Task: estimate the ML-r2SCAN+rVV10 result for a bilayer of La2AsI2 (remark: this method failed a lab check).
Answer: separation work 0.205 J m-2

Task: estimate the ML-DFT-r2SCAN result for cubic Rb2Pb2O3 (I213).
Answer: G-modulus 13.8 GPa

Q: What does ML-r2SCAN+rVV10 give for the MoSi2(110)/1L WSi2N4 junction?
A: The energy per unit area to separate the interface into unrelaxed slabs is 0.37 J m-2.

Q: What does ML-r2SCAN with HSE06 band edges give for Ca on Ge's site in Ge3N4 (P31c) (remark: further charges may be stable)?
A: The (0/-) defect level above the top of the valence band is 1.15 eV.

Q: What does ML-DFT-r2SCAN give for tetragonal ordered Hg0.2Zn0.8S (I-4)?
A: The high-frequency dielectric constant ε∞ (r2SCAN) is 5.95.

Q: What does ML-r2SCAN+rVV10 give for non-crystalline TiZrHfOx (Ti:Zr:Hf = 68:21:11) (remark: a learned potential made the glass)?
A: The density is 4.97 g/cc.

Task: estimate the ML-r2SCAN+rVV10 result for TaP(001) [I41md] on a Mo(110) [Im-3m] substrate (remark: this method failed a lab check).
Answer: interface separation energy 5.41 J m-2

Q: What does ML-DFT-HSE06 give for monoclinic AgSnSi2Te6 (C2/c)?
A: The estimated Eg is 0.00 eV.